Estimated by a model fitted to DFT

Task: estimate the ML-estimated r2SCAN+rVV10 result for a V3B2(201)/YPtSb(110) stack (remark: this method failed a lab check: work of separation).
Answer: work of interfacial separation 2.7 J m-2

Q: What does ML-estimated r2SCAN+rVV10 give for a CuRhO2(10-14)/AgScO2(01-12) stack?
A: The work of interfacial separation is 2.33 J m-2.

Task: estimate the ML-estimated r2SCAN+rVV10 result for the B-terminated ReB2(0001) (rhenium diboride structure)/Hf(0001) interface (remark: this method has passed no lab check, and failed one on pairs that react).
Answer: work of separation (WoS) 5.09 J m-2

Task: estimate the ML-estimated r2SCAN+rVV10 result for a Pd3Sn(111)/NbIr3(110) stack.
Answer: work of interfacial separation 3.76 J m-2

Q: What does ML-estimated r2SCAN+rVV10 give for the GeO2(100) (rutile structure)/Al(001) interface (remark: this method failed a lab check: a work of adhesion's change between two substrates)?
A: The work of separation (WoS) is 1.86 J m-2.

Q: What does ML-estimated r2SCAN+rVV10 give for an AgScO2(01-12)/KCl(100) stack?
A: The work of interfacial separation is 0.46 J m-2.

Task: estimate the ML-estimated r2SCAN+rVV10 result for R-3m AgScO2(01-12) on R-3m NaRhO2(10-14).
Answer: work of interfacial separation 2.01 J m-2

Task: estimate the ML-estimated r2SCAN+rVV10 result for a BaMoO3(100)/GaAs(100) stack (remark: this method failed a lab check: work of separation).
Answer: work of interfacial separation 1.63 J m-2

Q: What does ML-estimated r2SCAN+rVV10 give for a PtSn(10-10)/Cu(100) stack?
A: The work of interfacial separation is 2.17 J m-2.

Task: estimate the ML-estimated r2SCAN+rVV10 result for a Ge2Sb2Te5(0001)/hexagonal Si3N4(10-10) stack.
Answer: work of interfacial separation 0.75 J m-2

Q: What does ML-estimated r2SCAN+rVV10 give for a Nb3S4(10-10)/4H SiC(10-10) stack (remark: this method failed a lab check: work of separation)?
A: The work of interfacial separation is 1.94 J m-2.

Task: estimate the ML-estimated r2SCAN+rVV10 result for a TiGa3(112)/Ta2C(0001) stack.
Answer: work of interfacial separation 4.13 J m-2

Q: What does ML-estimated r2SCAN+rVV10 give for an YPd3(111)/SrCl2(111) stack (remark: this method failed a lab check: work of separation)?
A: The work of interfacial separation is 0.6 J m-2.

Q: What does ML-estimated r2SCAN+rVV10 give for a CaMg2Bi2(10-11)/K2S(111) stack?
A: The work of interfacial separation is 0.45 J m-2.

Q: What does ML-estimated r2SCAN+rVV10 give for a V2C(010)/α-W(111) stack?
A: The work of interfacial separation is 5.34 J m-2.

Task: estimate the ML-estimated r2SCAN+rVV10 result for an ErMg(110)/CaZnF4(001) stack (remark: this method failed a lab check: work of separation).
Answer: work of interfacial separation 2.36 J m-2